compound, symmetry, case, functional, result
ZrCu₃, "I4/mmm, tetragonal", (114) face, ML-r2SCAN meta-GGA, E_surf 1.75 J m⁻²
GaS monolayer supported on Ag (111), -, -, ML-r2SCAN+rVV10, Wad (unrelaxed) 0.44 J m⁻²
RuGe (100) on top of NaI (100), -, -, ML-r2SCAN+rVV10 with HSE06 band edges, valence band offset (RuGe relative to NaI) 2.13 eV
ZnS, "F-43m, cubic", (110) face, ML-r2SCAN meta-GGA, E_ads of CO (r2SCAN) -0.38 eV